Compound  Space group  Case  Functional  Remark  Result
β-Al$_{1.25}$In$_{0.5}$Ga$_{0.25}$O$_{3}$/β-AlIn$_{0.5}$Ga$_{0.5}$O$_{3}$ heterostructure, strained to β-Al$_{1.5}$Ga$_{0.5}$O$_{3}$ ($\bar{2}$01)  -  -  an ML model of a dielectric-dependent hybrid with spin–orbit coupling  this method failed a lab check  valence band step from β-AlIn$_{0.5}$Ga$_{0.5}$O$_{3}$ to β-Al$_{1.25}$In$_{0.5}$Ga$_{0.25}$O$_{3}$ -0.13 eV
Cu1 In1 S5 Zn3  P1  In antisite on the Zn site  ML-r2SCAN with HSE06 band edges  further charges may be stable  donor level (+/0) above E$_{v}$ 2.13 eV
osmium(0001)/1L-ZrS$_{3}$ contact  -  -  ML-r2SCAN+rVV10  -  ideal work of separation (unrelaxed) 2.80 J/m2
Al3 In5 S16 Zn4  Pmmm  -  ML-r2SCAN+rVV10  -  enthalpy of formation -0.94 eV/atom